Machine-learning estimates, not calculations

estimated r²SCAN+rVV10 run on cubic yttrium nitride (100) on a rhombohedral alumina(0001) substrate finished: separation work = 1.9 J m-2
estimated r²SCAN+rVV10 run on orthorhombic strontium hydride (011) on an orthorhombic calcium chloride (010) substrate finished: separation work = 0.7 J m-2
estimated r²SCAN+rVV10 run on Pnma NaMgF3(010) on R-3m MgCN2(01-12) finished: separation work = 0.8 J m-2
estimated r²SCAN+rVV10 run on hexagonal Sc₅Ge₃(101̄0) on a tetragonal zinc phosphide (100) substrate (remark: this method failed a lab check: work of separation) finished: separation work = 2.4 J m-2
estimated r²SCAN+rVV10 run on B₂₇-TiB(101) on a hcp osmium(0001) substrate finished: separation work = 5 J m-2
estimated r²SCAN+rVV10 run on P41212 Ti5Si4(101) on P63/mmc TiSe(10-10) finished: separation work = 2.2 J m-2
estimated r²SCAN+rVV10 run on interface between cadmium(0001) and Al-terminated 211 MAX-structured Nb₂AlC(0001) (remark: this method has passed no lab check, and failed one on pairs that react) finished: ideal work of separation (W_sep) = 1.8 J m-2
estimated r²SCAN+rVV10 run on hexagonal terbium(101̄1) on a monoclinic neodymium diselenide (100) substrate (remark: this method failed a lab check: work of separation) finished: separation work = 2.1 J m-2
estimated r²SCAN+rVV10 run on cubic magnesium aluminate (110) on a perovskite gadolinium scandate (001) substrate finished: separation work = 2.8 J m-2
estimated r²SCAN+rVV10 run on hexagonal YGa₂(101̄1) on an orthorhombic scandium digermanide (010) substrate finished: separation work = 2.2 J m-2
estimated r²SCAN+rVV10 run on D022 NbGa₃(112) on a hexagonal lithium peroxide (0001) substrate (remark: this method failed a lab check: work of separation) finished: separation work = 0.8 J m-2
estimated r²SCAN+rVV10 run on Pt3Sn(111) on ZrC(001) (rock salt structure) (remark: this method has passed no lab check, and failed one on pairs that react) finished: ideal work of separation (W_sep) = 2.6 J m-2